Surrogate-model predictions (not first-principles results).

Formula, Theory, Remark, Valence band step from AlP to In₀.₀₆₂₅Ga₀.₉₃₇₅As [eV]
"Ga₀.₉₃₇₅In₀.₀₆₂₅As/AlP heterojunction, coherently strained to (001)-oriented GaAs", ML-HSE06+SOC, this method failed a lab check, 0.95